Surrogate-model predictions

ML-estimated HSE06 gives the Li_Al-K_i pair in α-Al2O3 (space group R-3c) a pair binding energy (Li_Al(-1) + K_i(+1) → Li_Al–K_i(0)) of 1.2 eV. ML-estimated HSE06 gives a complex of Sc replacing a Hf atom and a Si_Hf substitution in m-HfO2 a Fermi-level-dependent binding energy at the host's own trapped hole's level of 0.48 eV.